# Machine-learning estimates for known or invented materials

orthorhombic AlGe2Rh2 in Immm by ML-DFT (r2SCAN) => interband ε2 (5 eV) 11.6
monoclinic Cs2F12TlV3 in C2/m by ML-r²SCAN+U shifted to the HSE06 gap => birefringence at 589 nm 0.063
monoclinic GeIr2Mo in P21/m by ML-DFT (r2SCAN) => unscreened plasma energy of free electrons 3.93 eV
tetragonal Cu7H7Si2W in P42/mcm by ML-DFT (r2SCAN) => spin polarisation of current 10 %
orthorhombic CrFeP in Pnma by ML-DFT (r2SCAN) => vibrational free energy (50 K) 54.2 meV/atom
rhombohedral Bi3K4Nb2O16Y3 in R-3m by ML-DFT (r2SCAN) => r2SCAN gap without the coupling 2.59 eV
orthorhombic Ge7Mn in Fddd by ML-DFT (r2SCAN) => lowest plasmon 17.2 eV
orthorhombic Ce2Ir3Si5 in Ibam by ML-DFT (r2SCAN) => colour CIELAB (L*) 72.1
orthorhombic Ni6Rh5Ru in Immm by ML-DFT (r2SCAN) => states at Fermi level 1.05 per eV per atom
tetragonal Al3Co4Ta in I4/mmm by ML-DFT (r2SCAN) => interband ε2 (1.25 eV) 15.5
Cc Cu2SiS3(010) on Pm-3m BaZrO3(110), fit 2 by ML-r²SCAN+rVV10 with HSE06 band edges => conduction offset (film less substrate) 0.76 eV
K3GdO3 in C2/m by ML-DFT (r2SCAN) => isochoric specific heat at 298 K 0.485 J/(g K)
Cd2SnHgGeP6 in I-4 by ML-DFT (r2SCAN) => largest harvesting figure 0.24 GPa
hexagonal C3F2K2O9Pb3 in P63/mmc by ML-hybrid DFT (HSE06) => predicted least direct gap with spin-orbit coupling 4.46 eV
rhombohedral Cu19Ni5Sr2Zn5 in R-3m by ML-DFT (r2SCAN) => reflectance (633 nm) 66.2 %
MgPbF6 in P-31c by ML-r²SCAN + SOC => r2SCAN gap with the coupling 3.92 eV
trigonal Al2HfY2 in P-3m1 by ML-DFT (r2SCAN) => plasmonic quality −ε1/ε2 at 633 nm 0.07
tetragonal Ac2HfN2Se2 in I4/mmm by ML-r²SCAN shifted to the HSE06 gap => birefringence at 589 nm 0.083
orthorhombic IrMgP2 in Pnma by ML-DFT (r2SCAN) => colour CIELAB (L*) 67.5
trigonal CrLaO6Te in P-31c by ML-DFT (r2SCAN) => isochoric specific heat at 298 K 0.396 J/(g K)
cubic CdSe(110) grown on cubic GeTe(110) by ML-r²SCAN+rVV10 with HSE06 band edges => conduction offset (film less substrate) -0.39 eV
orthorhombic Mg5RhZr6 in Cmmm by ML-DFT (r2SCAN) => width of hyperbolic range 0.000 eV
rhombohedral BCl2CsMg2O3 in R32 by ML-DFT (r2SCAN) => largest longitudinal e 0.10 C/m²
hexagonal B3Co2In6 in P-62m by ML-DFT (r2SCAN) => wavelength (dip in reflectance) 515 nm